At the ML-r2SCAN+rVV10 level, a film of hexagonal WSe$_2$ (0001) on orthorhombic perovskite CaMnO$_3$ (001) (remark: this method failed a lab check) shows a work of separation per unit area of 0.35 J m⁻².
According to ML-r2SCAN+rVV10, a film of hexagonal ZrB$_2$ (0001) on rhombohedral GeTe (11$\bar{2}$0) (remark: this method failed a lab check) has a work of separation per unit area of 3.04 J m⁻².
According to ML-r2SCAN+rVV10, a film of hexagonal AuSn (10$\bar{1}$1) on tetragonal Cu$_2$ZnGeSe$_4$ (101) (remark: this method failed a lab check) has a work of separation per unit area of 1.03 J m⁻².
According to ML-r2SCAN+rVV10, a film of β-DyH$_2$ (110) on α-Co$_2$Si (101) (remark: this method failed a lab check) has a work of separation per unit area of 2.85 J m⁻².
At the ML-r2SCAN+rVV10 level, a film of hexagonal NbAu$_2$ (10$\bar{1}$0) on face-centered cubic Rh (111) (remark: this method failed a lab check) shows a work of separation per unit area of 5.25 J m⁻².
At the ML-r2SCAN+rVV10 level, R-3m RbLuS2(10-14) on I-42d CuGaSe2(110) (remark: this method failed a lab check) shows a work of separation per unit area of 0.55 J m⁻².
At the ML-r2SCAN+rVV10 level, a film of monoclinic Pt$_3$Si (10$\bar{1}$) on cubic Y$_2$O$_3$ (110) (remark: this method failed a lab check) shows a work of separation per unit area of 1.76 J m⁻².
According to ML-r2SCAN+rVV10, a film of tetragonal Ti$_2$N (111) on I-Cu$_2$WSe$_4$ (001) (remark: this method failed a lab check) has a work of separation per unit area of 2.01 J m⁻².
At the ML-r2SCAN+rVV10 level, Fd-3m La2Zr2O7(110) on P21/c As2Se3(010) (remark: this method failed a lab check) shows a work of separation per unit area of 0.35 J m⁻².
At the ML-r2SCAN+rVV10 level, a film of yellow TlI (001) on orthorhombic Bi$_2$Se$_3$ (100) (remark: this method failed a lab check) shows a work of separation per unit area of 0.31 J m⁻².
At the ML-r2SCAN+rVV10 level, a film of tetragonal CaMoO$_4$ (001) on rhombohedral InSe (0001) (remark: this method failed a lab check) shows a work of separation per unit area of 0.27 J m⁻².
At the ML-r2SCAN+rVV10 level, a film of cubic CdS (111)A on tetragonal CuGaSe$_2$ (101) (remark: this method failed a lab check) shows a work of separation per unit area of 0.86 J m⁻².